However they are worded, all statements below give machine-learned estimates of the named method's results, not calculations or measurements. Some random noise has been added.

For reference, the ML-estimated r2SCAN+rVV10 work of separation (relaxed, with the impurity staying on whichever surface gives the lower energy) for Cu3Au(111) bonded to AlF3(10-10) (rhombohedral trifluoride structure) with C impurities at 5.0e14 cm⁻² in between (remark: this method failed a lab check: a work of adhesion's change between two substrates) is about 0.2 J/m2.
In the ML-estimated HSE06 description of Nb at an interstitial site next to interstitial vanadium in GeO2 (P3121), the pair stabilization energy (energy saved by combining two neutral defects into a neutral complex) is about 1.11 eV.
As for the Ru-on-Si substitution immediately neighbouring Ta at an interstitial site in HfSiO4 (I41/amd), the defect-pair binding energy (all species neutral, positive for attraction) with ML-estimated HSE06 comes out at 7.7 eV.
The ML-estimated r2SCAN result for the interface segregation energy (lowest-energy interface site minus semiconductor bulk site) of one Zr atom in an interstitial position located at the Ge(111)/Nb boundary (remark: an idealized interface) is -3.3 eV.
Estimated segregation energy per dopant atom for an interface between RuB2 (relaxed from COD 1510818) and Ge(001) containing substitutional Mg on the Ge site (remark: an idealized interface) (ML-estimated r2SCAN): about -2.0 eV.
The ML-estimated HSE06 result for the neutral complex binding energy of Zr at an interstitial site adjacent to interstitial Pt in silicon is 1.3 eV.
As for FeB-type TiB(210) covered first with Al at an areal density of 12.8 nm^-2 and then with Ti(0001) (remark: this method has passed no lab check, and failed one on pairs that react), the work of separation with ML-estimated r2SCAN+rVV10 comes out at 3.83 J/m².
For the TaGe2/Si(001) interface with one Be atom in place of a host Si atom (remark: an idealized interface), ML-estimated r2SCAN gives the interface segregation energy (referenced to the dopant inside the semiconductor, negative if the best interface site attracts it) as -2.1 eV.
The ML-estimated HSE06 value of the neutral-pair binding energy (positive when the pair is more stable than its separate neutral parts) for the nearest-neighbour configuration of the As_O substitutional defect and Mo substituting for Cu in cuprite Cu2O is 1.7 eV.
As for the Zr_i defect paired with the P-on-Sn substitution at nearest-neighbour distance in SnO2, the neutral-pair binding energy (positive when the pair is more stable than its separate neutral parts) with ML-estimated HSE06 comes out at 2.77 eV.
According to ML-estimated r2SCAN+rVV10, the relaxed separation work for Au(111) on Pd-ended PdCoO2(0001) (delafossite structure) with Ti at a coverage of 0.14 ML between them (remark: this method has passed no lab check, and failed one on pairs that react) equals 3.3 J/m².
ML-estimated HSE06 pair dissociation energy (energy needed to split the neutral pair into isolated neutral defects) for Au at an interstitial site immediately neighbouring the Ga_Ge substitutional defect in SiGe (F-43m): 1.18 eV.
Next is Zn on a host lattice site at the plane of contact between Zr2Si (relaxed from COD 2310931) and Ge(001) (remark: an idealized interface), where ML-estimated r2SCAN puts the interfacial dopant segregation energy at -0.85 eV.
